Surrogate-model predictions for known or invented materials

We ran ML-r2SCAN+rVV10 on zinc calcium selenide (Zn₄CaSe₅) (I4̄, no. 82) (temperature: 300) and found that its isotope-pure κph at T = 300 K, averaged over directions (BTE, r2SCAN) is 3.7 W/m·K.

When InAlBa₃As₂P₂ (P2₁/c, no. 14) (at 300 K) is calculated with ML-r²SCAN, the κL (isotopically pure) is 1.32 W/m·K.